Estimates from a network trained on simulations for known or invented materials (not calculations):

Compound, Theory, Specific interface energy γi [J m⁻²]
CoGa on GaN(0001), ML-r2SCAN, 1.4